Estimates, from a fitted model

Columns: ML-estimated Vickers hardness H_V [GPa]; ML-estimated heat of formation [eV/atom]; ML-estimated Debye temperature θ_D [K]; ML-estimated elastic modulus E [GPa]
CoNi$_{0.7}$Ir$_{0.3}$: 1.8 -0.03 415 247
Sn$_4$Mn$_{2.97}$Zn$_{0.03}$Zr: 3.3 -0.23 309 126
AlSBr$_3$O$_2$ (space group P-1, no. 2): 1.3 -1.4 157 16.3
TbCrMn$_4$: 6.0 -0.11 347 143
Hf$_{0.034}$Mo$_{0.408}$Ir$_{0.408}$B$_2$: 22 -0.37 605 428
Nb$_{1.4}$Mn$_{1.6}$: 9 -0.15 413 221
La$_{0.63}$Dy$_{0.37}$: 0.51 -0.05 150 42.6
PICl$_6$: 0.8 -0.60 139 11.7
Tl$_8$GeS$_6$: 0.70 -0.38 119 23.3
GeIrSr: 4.9 -0.64 215 83
FePd7: 1.7 -0.09 293 168
Zr$_3$Ge$_2$ (space group P4/mbm, no. 127): 7.2 -0.9 375 201
YHo2NbO7: 9 -3.7 463 203
CsBa$_3$NbN$_4$: 3.6 -1.0 212 55
Gd$_2$Al$_{3.05}$Si$_{2.25}$Ge$_{0.75}$: 4.4 -0.55 350 114
BaPS$_2$Cl: 1.3 -1.5 207 32.5
CeBa$_2$Ge$_2$: 2.5 -0.72 183 48.9
Ta$_4$Cu$_5$Hf: 5.0 -0.05 297 189
SrCeTlS3: 2.0 -1.9 223 61
Pt0.84Ru0.16: 1.1 0.05 262 222
Se$_2$AgCl: 0.68 -0.27 152 23.4
Mn$_{2.15}$Rh$_{0.5}$Ir$_{4.5}$B$_2$: 7.1 -0.35 311 273
TbYSi: 3.7 -0.74 307 113
Yb2Ru2S7 (space group Fd-3m): 5.5 -1.2 308 117